Rough figures, taken from calculations and perturbed at random

* Y3Al5O12 in Ia-3d, Zn_i, q = +2, garnet: approximate HSE06 migration barrier (in all three dimensions) 0.74 eV
* α-quartz SiO2, Ge on Si's site next to Sn on Si's site: approximate HSE06 (remark: the host may rearrange around Ge_Si–Sn_Si(-2); a lower state of Ge_Si–Sn_Si(-2) may be missing) binding energy for E_F pinned at the conduction band's bottom 1.12 eV
* LaAlO3, S_O-V_O pair, q = +2, rhombohedral: approximate HSE06 migration enthalpy (in all three dimensions) 1.17 eV
* fcc Rh, Sn_Rh-V_Rh pair: approximate r2SCAN kinetic barrier to long-range diffusion (in all three dimensions) 2.39 eV